# Predictions of a model fitted to DFT for possibly hypothetical materials

With ML-r2SCAN+rVV10, we obtain for amorphous boron silicon yttrium oxide (B0.63Si0.19Y0.18O1.595) (remark: a learned potential made the glass) a Young's modulus of elasticity of 58 GPa.

With ML-r2SCAN+rVV10, we obtain for a-B32.7Sr11.5O46.3N9.5 (remark: a learned potential made the glass) a Young's modulus of elasticity of 52.8 GPa.

With ML-r2SCAN+rVV10, we obtain for a-Te-Se-Ge-Sb (31 at.% Se, 19 at.% Ge and 16 at.% Sb, balance Te) (remark: a learned potential made the glass) a Young's modulus of elasticity of 18.9 GPa.

With ML-r2SCAN+rVV10, we obtain for amorphous Si54Al36Ca10 oxide (remark: a learned potential made the glass) a Young's modulus of elasticity of 80 GPa.

With ML-r2SCAN+rVV10, we obtain for amorphous As14Sb53S33 (remark: a learned potential made the glass) a Young's modulus of elasticity of 26.0 GPa.

With ML-r2SCAN+rVV10, we obtain for amorphous silicon hafnium boron oxide (Si0.36Hf0.36B0.28O1.86) (remark: a learned potential made the glass) a Young's modulus of elasticity of 72 GPa.

Calculations on amorphous In67Ge20Zn13 oxide with ML-r2SCAN+rVV10 (remark: a learned potential made the glass) yield a Young's modulus of elasticity of 100 GPa.

With ML-r²SCAN, we obtain for amorphous Fe-B-P alloy (4 at.% B and 4 at.% P, balance Fe) (remark: a learned potential made the glass; the modulus is about 15% above a fully relaxed glass's) a Young's modulus of elasticity of 147 GPa.

With ML-r2SCAN+rVV10, we obtain for amorphous Fe21As10Te47Se22 (remark: a learned potential made the glass) a Young's modulus of elasticity of 22.5 GPa.

With ML-r2SCAN+rVV10, we obtain for amorphous titanium niobium zirconium oxide (Ti0.4Nb0.33Zr0.27O2.165) (remark: a learned potential made the glass) a Young's modulus of elasticity of 108 GPa.

Calculations on amorphous Fe-B-P alloy (22 at.% B and 8 at.% P, balance Fe) with ML-r²SCAN (remark: a learned potential made the glass; the modulus is about 15% above a fully relaxed glass's) yield a Young's modulus of elasticity of 180 GPa.

Calculations on a-Si-Ni (34 at.% Ni, balance Si, mass density 2.910 g cm⁻³) with ML-r2SCAN+rVV10 (remark: a learned potential made the glass) yield a Young's modulus of elasticity of 176 GPa.

Calculations on a-Ba-Si-O (cation ratio Ba:Si = 87:13) with ML-r2SCAN+rVV10 (remark: a learned potential made the glass) yield a Young's modulus of elasticity of 39.9 GPa.

Calculations on amorphous Ta65Pb25Ba10 oxide with ML-r2SCAN+rVV10 (remark: a learned potential made the glass) yield a Young's modulus of elasticity of 60 GPa.

Calculations on amorphous Al42Zr27Hf16Mg15 oxynitride with 8% N with ML-r2SCAN+rVV10 (remark: a learned potential made the glass) yield a Young's modulus of elasticity of 145 GPa.

Calculations on amorphous Fe67Zr33 oxide with ML-r2SCAN+rVV10 (remark: a learned potential made the glass) yield a Young's modulus of elasticity of 114 GPa.